In place of calculations or measurements, all entries below give a machine-learned model's estimate of what the named method would yield. Some random noise has been added.

In the case of the first-neighbour pair formed by a single O adatom and the Cu-on-Te substitution in monolayer MoTe2, the binding energy (cost of moving the two defects far apart, all species neutral) from ML-predicted HSE06 is 1.8 eV.
The ML-predicted HSE06 value of the pair binding energy for a complex of an extra Ni atom between lattice sites and Ba substituting for Si at nearest-neighbour separation in Si (Fd-3m) (remark: all defects neutral) is 2.64 eV.
System: a layer of Ag(111) on a substrate of VSi2(11-21) (C40 structure) with an amount of H equivalent to 0.57 ML sandwiched between them (remark: not checked against measurements); functional: ML-predicted r2SCAN; interfacial work of separation (both surfaces relaxed, impurity retained by the one that binds it more strongly): about 1.51 J/m2.
The ML-predicted r2SCAN interfacial work of separation (both surfaces relaxed, impurity retained by the one that binds it more strongly) for Ag(001) on tetragonal zirconia-type ZrO2(101) with a sheet density of 1.0e15 C atoms per cm² trapped beneath the film (remark: not checked against measurements) is 0.5 J/m2.
In the case of a pair of adjacent defects in SiGe comprising Ca at a site normally held by Ge and one Hf atom in an interstitial position, the neutral-state binding energy from ML-predicted HSE06 is 2.9 eV.
Q: What is the ML-predicted HSE06 pairing energy (isolated neutral defects minus neutral pair, positive if bound) for a complex of Mn on the Ce sublattice and an extra O atom between lattice sites at nearest-neighbour separation in fluorite CeO2? A: about 1.62 eV.
System: an overlayer of Rh(001) on In2O3(110) (bixbyite structure) with F at an areal density of 5.5 nm^-2 at the buried interface (remark: not checked against measurements); functional: ML-predicted r2SCAN; relaxed interfacial work of separation: about 1.26 J/m².
